{"formula": "Cu (001)–Sn-terminated CaSnO3 (010) (orthorhombic perovskite structure) interface", "xc": "ML-r²SCAN+rVV10", "remark": "this method failed a lab check", "interface separation energy [J/m^2]": 1.74}
{"formula": "Pt (001)–Pd2Si (10−11) (Fe2P structure) interface", "xc": "ML-r²SCAN+rVV10", "remark": "this method failed a lab check", "interface separation energy [J/m^2]": 3.59}
{"formula": "Pd (001)–OsB2 (210) (ruthenium diboride structure) interface", "xc": "ML-r²SCAN+rVV10", "remark": "this method failed a lab check", "interface separation energy [J/m^2]": 3.80}
{"formula": "Pt3Sn (111)–NbC (001) (rock salt structure) interface", "xc": "ML-r²SCAN+rVV10", "remark": "this method failed a lab check", "interface separation energy [J/m^2]": 2.41}